Estimated by a model fitted to DFT

Compound  Symmetry  System  Theory  Result
monoclinic hafnium(IV) oxide  -  Cu substitutional on Hf next to C in an interstitial position (Cu$_{Hf}$–C$_{i}$)  ML-estimated HSE06 hybrid DFT  E$_b$ (positive = bound) for (Cu$_{Hf}$-C$_{i}$)$^{•}$ from Cu$_{Hf}$′′′ + C$_{i}^{••••}$ 4.95 eV
2H-MoS2  P63/mmc  W on Mo's site next to interstitial Be  ML-estimated HSE06 hybrid DFT  E$_b$ (positive = bound) for neutral defects 0.01 eV
C  Fd-3m  Na on C's site next to interstitial Ni  ML-estimated HSE06 hybrid DFT  E$_b$ (positive = bound) for neutral defects 5.08 eV
wurtzite gallium mononitride  P6$_3$mc  K substitutional on Ga next to a Na substitutional on Ga (K$_{Ga}$–Na$_{Ga}$)  ML-estimated HSE06 hybrid DFT  E$_b$ (positive = bound) for (K$_{Ga}$-Na$_{Ga}$)′′′ from K$_{Ga}$′ + Na$_{Ga}$′′ -0.17 eV